Machine-learning estimates, not calculations

Crystal  System  Method  Remark  Trap level Et − Ev (+1/0) [eV]
wurtzite GaN  gallium–chlorine complex (Gaᵢ–Clᵢ)  ML-predicted HSE06  shallow levels aren't counted  2.5